Surrogate-model predictions for real and hypothetical materials.

Within ML-HSE06, F_O in trigonal K₂TeO₃ (potassium tellurate(IV)) in No. 147 (remark: further charges may be stable) is found to have an acceptor ionization energy (0/1-) of 3.37 eV.
Within ML-r2SCAN+rVV10, tetragonal Sc₂Ti₇Sb₂Mo₄P₄ in No. 87 is found to have a bulk elastic modulus of 158 GPa.
Within ML-r2SCAN, Ba7B31P in P212121 is found to have a resistivity ρ at 300 K of 43.4 μΩ·cm.
rhombohedral ZnFeThP₃O₁₂ in No. 161 was studied in ML-r2SCAN+U (remark: without LO-TO splitting), where its highest phonon wavenumber at q = 0 (without LO–TO splitting) equals 1197 1/cm.
Within ML-r2SCAN+D3, Ga₂₁Ge₁₈S₆₁ glass (remark: a learned potential made the glass) is found to have a predicted bandgap energy with band tails omitted of 2.27 eV.
Within ML-r2SCAN+U and HSE06, monoclinic Cu₂OF₂ in No. 15 is found to have a static dielectric constant κ of 6.29.
Ti47ReGe48 in Pm was studied in ML-r2SCAN (remark: without LO-TO splitting), where its highest phonon wavenumber at q = 0 (without LO–TO splitting) equals 339 1/cm.
Within ML-r2SCAN, monoclinic Sc₃CdP₄ in No. 13 is found to have a plasma energy ħω_p of 3.07 eV.
trigonal Hf₆Sc₁₂KC₈N₇Cl₆ in No. 157 was studied in ML-r2SCAN, where its shear modulus equals 45.4 GPa.
Er₂Pt in contact with CdTe(001) was studied in ML-r2SCAN, where its interfacial energy σ equals -0.62 J m⁻².
Within ML-r2SCAN+rVV10, cubic Ca₄S in No. 221 is found to have a predicted E_g of 0.00 eV.
Migration of the N vacancy in tetragonal SnAl₂MgN₄ in No. 121 (ion charge: -3, path: the easiest) was studied in ML-r2SCAN on a learned potential's paths, where its barrier height for migration equals 1.94 eV.
A dilute Hf solute in hexagonal Mn (elemental manganese) in No. 194 was studied in ML-r2SCAN, where its enthalpy of solution from the pure element equals 0.03 eV.
Within ML-r2SCAN, cubic RbSbF₆ (rubidium hexafluoroantimonate) in No. 215 is found to have a CBM effective mass of 0.88 m_0.
Within ML-r2SCAN, a (201) slab of monoclinic SnSr₂F₈ in No. 12 is found to have an E_vac − E_VBM of 8.82 eV.
UTi2Ge2 in I4/mmm was studied in ML-r2SCAN, where its predicted E_g equals 0.00 eV.
amorphous Sn54As22Zn18In6 oxide was studied in ML-r2SCAN with HSE06's shift (remark: a learned potential made the glass; this method failed a lab check), where its predicted Tauc bandgap E_g equals 2.52 eV.
hexagonal InGaO₃(0001) covered by orthorhombic NiGe(101) was studied in ML-r2SCAN+rVV10 with HSE06 band edges (remark: this method failed a lab check), where its electron Schottky barrier equals 0.06 eV.
Within ML-r2SCAN+rVV10 with HSE06 band edges, 1L-ZrS₂ in contact with V(110) (remark: this method failed a lab check) is found to have an electron Schottky barrier of 0.66 eV.
monoclinic Rh₈Bi₈Al₁₅Ru in No. 5 was studied in ML-r2SCAN+rVV10, where its shear modulus equals 44.0 GPa.
Within ML-r2SCAN+rVV10, quasi-harmonic to first order, rhombohedral AlZnPSe in No. 160 is found to have a r2SCAN-calculated average linear thermal expansivity at T = 300 K of 5.4 ×10⁻⁶ K⁻¹.
Within ML-RPBE, a (01-13) slab of trigonal Nb₂FeSi₈Pd in No. 156 is found to have an adsorption energy of OH calculated with the RPBE functional of -0.86 eV.
Within ML-r2SCAN, V_N[0] in rhombohedral HfLaN₂ in No. 166 (N-rich) is found to have a formation energy E_f of 4.06 eV.
hexagonal GaNb₂H in No. 194 was studied in ML-r2SCAN, where its average linear thermal expansion coefficient at 300 K equals 7.6 ×10⁻⁶ K⁻¹.